Machine-learning estimates, not calculations

| Formula | Symmetry | System | Method | Remark | Result |
|---|---|---|---|---|---|
| 4H-SiC | - | nearest-neighbor pair of a Cr_i interstitial and a Ba_Si substitution | ML-predicted HSE06 | shallow levels aren't counted | +2/+1 level relative to the VBM 0.44 eV |
| monoclinic HfO2 | - | first-neighbour pair formed by a single Ag atom replacing Hf and the Se_O substitutional defect | ML-predicted HSE06 | - | energy lowering upon pairing, Ag_Hf(-1) + Se_O(0) → Ag_Hf–Se_O(-1) 2.95 eV |
| monoclinic GaInO4Zn | P2/m, no. 10 | complex formed by N at an interstitial site and vanadium at an interstitial site, ordered alloy | ML-estimated hybrid DFT (HSE06) | - | binding energy (positive if they attract) (N_i(0) + vanadium_i(+3) → N_i–vanadium_i(+3)) 0.69 eV |
| wurtzite ZnO | - | nearest-neighbor pair of Ta at a Zn site and Cu on the Zn site | ML-predicted HSE06 | - | binding energy (positive if they attract) (Fermi level at the conduction band's bottom) 0.63 eV |
| periclase (MgO) | - | As on Mg's site next to La on Mg's site | estimated HSE06 | shallow levels aren't counted | -1/-2 ionization level above the VBM 6.32 eV |
| Ge | Fd-3m | -1 state of diffusing Ta interstitials, diamond-cubic | estimated r2SCAN | - | diffusion barrier 1.63 eV |
| wurtzite GaN | - | vacancy of N next to interstitial Li | ML-HSE06 | - | binding energy (Fermi level at the conduction band's bottom) 1.29 eV |
| 2H-AlN | - | Mo_Al substitutional defect adjacent to Ca at a site normally held by Al | surrogate HSE06 | shallow levels aren't counted | -1/-2 charge-state transition energy above the VBM 5.15 eV |
| monoclinic ZrO2 | P21/c | germanium on the zirconium site next to an indium atom occupying a zirconium site | surrogate HSE06 | - | pair binding energy at total charge -1 0.2 eV |
| zinc-blende SiGe | - | B_Si-Be_Ge pair, an ordered alloy | ML-predicted HSE06 | shallow levels aren't counted | (-2/-3) level measured from the valence band maximum 0.38 eV |
| bulk hexagonal BN | - | C on the N site paired with a Cu interstitial | ML-predicted HSE06 | shallow levels aren't counted | transition level above valence band (+1/0) 1.95 eV |
| C | Fd-3m | Sb on C's site next to interstitial Cr | ML-predicted HSE06 | shallow levels aren't counted | +2/+1 charge-state transition energy above the VBM 2.34 eV |